Learned estimates of DFT results (not simulated directly).

triclinic Y4MgGa6Co3Rh6 in P-1 by ML-r2SCAN -> spectral reflectance R(λ) at 633 nm 56.9 %
Li10Cu6Pd5Pt10Au5 in P-1 by ML-r2SCAN -> spectral reflectance R(λ) at 633 nm 61.9 %
hexagonal Zr4GaC2Te in P-6m2 by ML-r2SCAN -> spectral reflectance R(λ) at 633 nm 48.4 %
monoclinic NiRu4Ga5 in C2 by ML-r2SCAN -> spectral reflectance R(λ) at 633 nm 45.4 %
orthorhombic YSn2MoIr10 in Imma by ML-r2SCAN -> spectral reflectance R(λ) at 633 nm 62.5 %
rhombohedral Mg4Ti2Fe in R-3m by ML-r2SCAN -> spectral reflectance R(λ) at 633 nm 65.9 %
monoclinic Zr3MoN5 in C2/m by ML-r2SCAN -> spectral reflectance R(λ) at 633 nm 34.8 %
Y5Pd2Sb in I4/mcm by ML-r2SCAN -> spectral reflectance R(λ) at 633 nm 53.0 %